formula; space group; system; functional; remark; donor level (+/0) above Ev [eV]
PtN2S2; C2/m; interstitial H; ML-r2SCAN+rVV10 with HSE06 band edges; further charges may be stable; 1.55
Ca2Sc2O5; Cmcm; O vacancy; ML-DD-RSH-CAM; further charges may be stable; 5.19
Ag2SeO3; P21/c; Cl on O's site; ML-r2SCAN with HSE06 band edges; further charges may be stable; 1.78
BaHfN2; P4/nmm; Eu on Ba's site; ML-HSE06; further charges may be stable; 1.08
BeCd3Se4; P-43m; Cl_Se defect; ML-r2SCAN+rVV10 with HSE06 band edges; further charges may be stable; 2.06
AgAlO2; Pna21; N on O's site; ML-r2SCAN with HSE06 band edges; further charges may be stable; 0.59
C16H17NO6; P-1; O vacancy; ML-r2SCAN with HSE06 band edges; further charges may be stable; 0.43
GaBi25O39; P1; C_O defect; ML-r2SCAN with HSE06 band edges; further charges may be stable; 2.10
Nd2As4O9; P-1; Zr on Nd's site; ML-HSE06; "further charges may be stable; 4f levels left out"; 3.25
ScBiO4; Cmmm; H_i defect; ML-r2SCAN with HSE06 band edges; further charges may be stable; 1.72
Al3Li2AsP8; P21; S_P defect; ML-DD-RSH-CAM; further charges may be stable; 1.51
ordered Ga0.75Al0.25N; Cm; C_N defect; ML-HSE06; further charges may be stable; 0.36
C12H10N4O2; P21/c; H_C defect; ML-HSE06; further charges may be stable; 0.97
Ag9Ta3GeTe6Se7; Cmm2; H_i defect; ML-HSE06; further charges may be stable; 0.52
copper thiophosphate; Pmn21; I_S defect; ML-HSE06; further charges may be stable; 0.95
scandium nitride; P63mc; Si_N defect; ML-HSE06; further charges may be stable; 1.50
Ca3SeS2; P-3m1; Se_i defect; ML-HSE06; further charges may be stable; 0.39
Hf8Si3SnO24; Pbcm; interstitial Hf; ML-r2SCAN with HSE06 band edges; further charges may be stable; 4.60
NiCd4S5; I-4; S_i defect; ML-r2SCAN+rVV10 with HSE06 band edges; further charges may be stable; 0.54
PbHf3O8; P-1; O_i defect; ML-HSE06; further charges may be stable; 1.07
ordered In0.25Al0.75As; P212121; As_Al defect; ML-r2SCAN+rVV10 with HSE06 band edges; further charges may be stable; 0.95
Ta7BiO19; P-6c2; W_Ta defect; ML-r2SCAN with HSE06 band edges; further charges may be stable; 3.39
PbMgO3; Pm-3m; Br on O's site; ML-HSE06; further charges may be stable; 1.64
Sn2Zn2AsP3; C2; Mg_Zn defect; ML-HSE06; further charges may be stable; 0.01